Surrogate-model predictions

Task: estimate the ML-HSE06 result for W on the Si site beside Mo on the Si site in hafnon, HfSiO4.
Answer: energy gain upon Mo_Si(-1) + W_Si(-2) → Mo_Si–W_Si(-3) 0.49 eV